Compound & Space group & Case & Theory & Remark & Result \\
\hline
Au$_3$HfY$_3$Zn$_2$ & Imm2 & - & ML-r²SCAN & - & D$_{calc}$ 9.9 g cm⁻³ \\
PdAuRuAl & P4mm & - & ML-r²SCAN & - & ratio of absorption cross-section to particle volume for a small sphere suspended in water at wavelengths of 700 to 1350 nm 4.26 μm²/μm³ \\
FO$_3$ScSr$_2$ & I4mm & - & ML-r²SCAN & - & ab-plane hole mass 1.29 m₀ \\
Ra5Au2O8 & I4/mmm & at 300 K & ML-r²SCAN & - & median speed of heat-carrying phonons 1.77 km/s \\
a-Fe$_{62}$Co$_{15}$Al$_6$B$_{17}$ & - & - & ML-r²SCAN & a learned potential made the glass & average distance between bonded atoms 2.488 Å \\
PdSc$_2$V$_3$ & P6$_3$/mmc & - & ML-r²SCAN & - & transport spin polarization 2 % \\
Cl$_2$GaH$_9$OS$_7$ & C2/m & - & ML-r²SCAN+rVV10 & - & splitting of the top two valence bands 0.020 eV \\
CaPrZn & I4/mmm & - & ML-DFT-LDA & - & V/N 27.8 Å³ per atom \\
CsF$_3$Zn & P1 & - & ML-r²SCAN + spin-orbit coupling & - & energy separation of the spin-split conduction bands 0.0 meV \\
Ba$_2$Mg$_7$ & P$\bar{3}$m1 & - & ML-r²SCAN & - & Pugh's ductility index (B/G) 1.72 \\
C$_{18}$H$_{20}$Cd$_2$N$_{10}$O$_{12}$ & P$\bar{1}$ & - & ML-r²SCAN + spin-orbit coupling & - & energy separation of the spin-split conduction bands 0.0 meV \\
SrSiTeO$_6$ & P-31c & - & ML-r²SCAN + spin-orbit coupling & - & VB spin-splitting coefficient α 0.0000 eV Å \\
ordered PdSn$_{0.25}$Ge$_{0.75}$ & Pm & - & ML-r²SCAN & - & imaginary dielectric function ε$_2$ (interband only) at 1.25 eV 24.2 \\
FP$_4$ & P2$_1$/c & - & ML-r²SCAN & - & bulk modulus (K) 22 GPa \\
GdFe3Sn2 & P6/mmm & - & ML-r²SCAN & - & smallest intraband plasma frequency 2.48 eV \\
Cu$_2$Sc & P6/mmm & - & ML-r²SCAN & - & imaginary dielectric function ε$_2$ (interband only) at 5 eV 6.08 \\
Fe2PbInF8 & P-31m & - & ML-r²SCAN & - & D$_{calc}$ 4.89 g cm⁻³ \\
Al$_6$Pt$_4$SiZn$_3$ & P6$_3$/mmc & - & ML-r²SCAN & - & total magnetic moment per atom 0.000 μB per atom \\
AgMgMnS$_4$ & Imma & - & ML-r²SCAN & - & vibrational Helmholtz free energy at 100 K 35.4 meV/atom \\
B17H17NSb3 & P21/m & - & ML-r²SCAN+rVV10 & - & density of states effective mass of holes 4.3 m₀ \\
InCr3TiSe8 & R3m & - & ML-r²SCAN and PBEsol+U & - & reflectance in the transparent region below the gap 0.332 \\
MnO$_6$RuTe & C2/c & - & ML-PBEsol+U & - & refractive index anisotropy (Δn) 0.579 \\
CrMnO$_{12}$P$_3$Zr & R3c & - & ML-r²SCAN+U & - & Θ$_D$ 586 K \\
F$_2$ORe & P4/mbm & - & ML-r²SCAN+U+rVV10 & - & energetic preference for ferromagnetism over the lowest-lying alternative ordering -94 meV per magnetic atom \\